Er5 P3 (Pmma)
functional: ML-r2SCAN meta-GGA
remark: without LO-TO splitting
highest Γ-point phonon frequency: 306 cm^-1